Estimates, from a fitted model

Columns: ML-estimated fundamental band gap [eV]; ML-estimated CTE [10⁻⁶ K⁻¹]; ML-estimated dielectric constant; ML-estimated thermal conductivity [W/(cm K)]
N0.97As0.03: 6.4 33 3.08 0.0147
SrTmAgTe3: 1.5 15 14.9 0.0085
NdHo3S6: 2.3 11 17.8 0.0150
CsHg0.15Pb0.85Cl3: 3.0 26 20.9 0.00379
Ca2MgN2 (I4/mmm): 2.3 13 14.4 0.051
TiIr0.75Rh0.25Sb (F-43m): 1.8 8.0 23.0 0.084
Sr6Ca5Si2Se3O24: 4.6 13 11.6 0.0126
Ca2ZnAs2: 1.5 15 15.9 0.0211